A fitted model's guesses for materials that may not exist (not calculations):

Calculations on Fe at an interstitial site in InTa7O19 (P-6c2) with ML-r²SCAN, against HSE06's band edges yield a depth ΔE of the deepest defect level from the closer of E_c and E_v of 1.4 eV.
Calculations on interstitial Ga in BiGaO3 (R3c) with ML-r²SCAN, against HSE06's band edges yield a depth ΔE of the deepest defect level from the closer of E_c and E_v of 1.2 eV.
Calculations on H at an interstitial site in AlBO3 (C2/c) with ML-r²SCAN+rVV10, against HSE06's band edges yield a depth ΔE of the deepest defect level from the closer of E_c and E_v of 3.7 eV.
Calculations on interstitial Mn in La2Be2GeO7 (P-421m) with ML-r²SCAN, against HSE06's band edges yield a depth ΔE of the deepest defect level from the closer of E_c and E_v of 2.7 eV.
With ML-r²SCAN+rVV10, against HSE06's band edges, we obtain for Ni on Cu's site in Cu2InAlSe4 (I-4) a depth ΔE of the deepest defect level from the closer of E_c and E_v of 0.48 eV.
With ML-r²SCAN, against HSE06's band edges, we obtain for interstitial Cu in In2(CN2)3 (R-3c) a depth ΔE of the deepest defect level from the closer of E_c and E_v of 0.8 eV.
Calculations on P at an interstitial site in CdZn2BeTe4 (Pmc21) with ML-r²SCAN+rVV10, against HSE06's band edges yield a depth ΔE of the deepest defect level from the closer of E_c and E_v of 0.8 eV.
Calculations on Ar at an interstitial site in Al7BN8 (Cm) with ML-r²SCAN, against HSE06's band edges yield a depth ΔE of the deepest defect level from the closer of E_c and E_v of 1.9 eV.